Q: What does ML-r2SCAN+rVV10 give for La$_4$SbN$_5$ in Cmc2$_1$?
A: The Young's modulus of elasticity is 112 GPa.

Task: estimate the ML-r2SCAN+rVV10 result for MnSbS$_2$I in C2/m.
Answer: Young's modulus of elasticity 58 GPa

Task: estimate the ML-r2SCAN+rVV10 result for Hf6H12CoN8O8 in P-1.
Answer: Young's modulus of elasticity 97 GPa

Task: estimate the ML-r2SCAN+rVV10 result for Ta$_5$V$_2$ in R$\bar{3}$m.
Answer: Young's modulus of elasticity 173 GPa

Task: estimate the ML-r2SCAN+rVV10 result for ZnSnF$_4$ in P$\bar{1}$.
Answer: Young's modulus of elasticity 64 GPa

Task: estimate the ML-r2SCAN meta-GGA result for La3Ta4Zn2 in C2/m.
Answer: Young's modulus of elasticity 65 GPa

Q: What does ML-r2SCAN+U give for ZrAl$_6$V$_7$O$_{25}$ in P$\bar{4}$m2?
A: The Young's modulus of elasticity is 305 GPa.

Q: What does ML-r2SCAN meta-GGA give for VWMo in P3m1?
A: The Young's modulus of elasticity is 290 GPa.

Task: estimate the ML-r2SCAN meta-GGA result for Y$_2$Te$_3$ (diyttrium tritelluride) in Ia$\bar{3}$.
Answer: Young's modulus of elasticity 45.3 GPa

Task: estimate the ML-r2SCAN meta-GGA result for CuGaSi$_2$N$_4$ in Pc.
Answer: Young's modulus of elasticity 319 GPa

Q: What does ML-r2SCAN meta-GGA give for Nd$_2$HgO$_4$ in C2/m?
A: The Young's modulus of elasticity is 116 GPa.

Q: What does ML-r2SCAN+U give for RbCuO$_2$ in Cmcm?
A: The Young's modulus of elasticity is 40.9 GPa.

Task: estimate the ML-r2SCAN meta-GGA result for Li$_2$Zn$_3$O$_4$ in P$\bar{4}$m2.
Answer: Young's modulus of elasticity 138 GPa

Task: estimate the ML-r2SCAN meta-GGA result for Hf2W9Tc in Pmma.
Answer: Young's modulus of elasticity 343 GPa

Q: What does ML-r2SCAN meta-GGA give for SrRhMn in Imma?
A: The Young's modulus of elasticity is 82 GPa.

Q: What does ML-r2SCAN+rVV10 give for Rb$_3$Sr$_3$CuBi$_{21}$ in I4/m?
A: The Young's modulus of elasticity is 28.6 GPa.

Q: What does ML-r2SCAN meta-GGA give for Ta2FeNiIr2Zn2 in P-4m2?
A: The Young's modulus of elasticity is 150 GPa.

Q: What does ML-r2SCAN meta-GGA give for NaLi$_3$Mg$_2$Te$_3$S in Pbcn?
A: The Young's modulus of elasticity is 37.3 GPa.

Task: estimate the ML-r2SCAN+rVV10 result for Rb2HgGeO4 in I-42m.
Answer: Young's modulus of elasticity 48.9 GPa

Q: What does ML-DFT (PBEsol) give for RhPd$_3$Al$_2$Tl in C2/m?
A: The Young's modulus of elasticity is 117 GPa.

Q: What does ML-r2SCAN meta-GGA give for Ga$_{12}$Ir$_{23}$Pd$_{13}$ in P3m1?
A: The Young's modulus of elasticity is 263 GPa.

Task: estimate the ML-r2SCAN meta-GGA result for IrCuS3 in R-3c.
Answer: Young's modulus of elasticity 108 GPa

Q: What does ML-r2SCAN+rVV10 give for SrN$_2$F$_2$ in P$\bar{3}$m1?
A: The Young's modulus of elasticity is 25.1 GPa.

Q: What does ML-r2SCAN+rVV10 give for Ba$_8$CuIn$_2$ in C2/m?
A: The Young's modulus of elasticity is 21.8 GPa.

Q: What does ML-r2SCAN meta-GGA give for Ba$_2$Pd$_3$InGa$_4$ in P$\bar{4}$m2?
A: The Young's modulus of elasticity is 45.9 GPa.

Q: What does ML-DFT (PBEsol) give for GaIr$_4$ in Immm?
A: The Young's modulus of elasticity is 403 GPa.

Q: What does ML-r2SCAN meta-GGA give for Ni$_{20}$Sn$_3$Sc$_6$ in Fm$\bar{3}$m?
A: The Young's modulus of elasticity is 168 GPa.

Q: What does ML-r2SCAN meta-GGA give for Sc$_3$PtSe in P4/mbm?
A: The Young's modulus of elasticity is 101 GPa.

Task: estimate the ML-r2SCAN+U result for Ba3NiOs2O9 in P-3m1.
Answer: Young's modulus of elasticity 208 GPa

Q: What does ML-r2SCAN meta-GGA give for Ba$_8$NiAgFe$_2$ in P2/m?
A: The Young's modulus of elasticity is 16.4 GPa.

Q: What does ML-r2SCAN meta-GGA give for CaAg$_3$ in P6$_3$/mmc?
A: The Young's modulus of elasticity is 54 GPa.

Task: estimate the ML-r2SCAN meta-GGA result for Hf$_3$In$_2$Mg$_2$ in P$\bar{3}$m1.
Answer: Young's modulus of elasticity 107 GPa